Machine-learning estimates, not calculations

Crystal	Functional	Remark	Work of separation [J/m²]
Ti3InN(110) with a Ti2Se(100) overlayer	ML-r²SCAN+rVV10	-	3.27
Pd2Si(11−21)/NiAl(110) interface	ML-r²SCAN+rVV10	this method has passed no lab check, and failed one on pairs that react	3.12
WC(11-20) with a Dy(10-10) overlayer	ML-r²SCAN+rVV10	-	3.73
Ir(111) with a ZrS(001) overlayer	ML-r²SCAN+rVV10	-	2.95
SnSb2Te4(0001) with a Cu2CdSnTe4(101) overlayer	ML-r²SCAN+rVV10	-	0.27
AlB2-type YSi2(10-11) with a Mn2Au(001) overlayer	ML-r²SCAN+rVV10	-	2.59
Cu2CdGeSe4(001) with a MgAu(110) overlayer	ML-r²SCAN+rVV10	this method failed a lab check: work of separation	0.88
Nb5Si3(110) with an In(001) overlayer	ML-r²SCAN+rVV10	-	2.72